Approximate values from a learned model for known or invented materials (not simulated directly)

| Compound | Symmetry | Method | Remark | Result |
|---|---|---|---|---|
| SrPt4Ge12 | Im-3 | ML-PBEsol with spin–orbit coupling | - | room-temperature resistivity 92 uOhm cm |
| EuAu | Pmmn, orthorhombic | ML-r²SCAN | - | bulk modulus B0 49.7 GPa |
| R3c BiFeO3(11-20)/I-42d ZnGeAs2(110) | - | ML-r²SCAN+rVV10 | this method failed a lab check | work of separation per unit area 1.37 J/m² |
| Ni3Al on H-terminated diamond(001) | - | ML-r²SCAN with HSE06 band edges | this method failed a lab check | n-type barrier height 4.85 eV |
| bilayer FeGaS3 | - | ML-r²SCAN+rVV10 | this method failed a lab check | separation energy per unit area 0.275 J/m² |
| Ca3YP2N | Immm, orthorhombic | ML-r²SCAN | - | hole effective mass mh* 0.44 m_e |
| Yb2CoH5 | I4mm, tetragonal | ML-r²SCAN | - | bulk modulus B0 73 GPa |
| Al on F-terminated diamond(110) | - | ML-r²SCAN with HSE06 band edges | this method failed a lab check | n-type barrier height 0.75 eV |